| Formula | Symmetry | Theory | Remark | Top optical phonon [cm⁻¹] |
|---|---|---|---|---|
| Ca2MnMoO6 | P21/c, No. 14 | ML-r2SCAN+U | without LO-TO splitting | 756 |